# A fitted model's guesses for real and hypothetical materials

CdMgP4Si2 (space group I-4, #82), Hf_Mg; ML-r²SCAN with HSE06 band edges (remark: further charges may be stable); (1+/0) CTL above the VBM 1.7 eV
Tm3B5O12 (space group Pmna), gallium on the thulium site; ML-DD-RSH-CAM (remark: further charges may be stable; 4f levels left out); (1+/0) CTL above the VBM 1.7 eV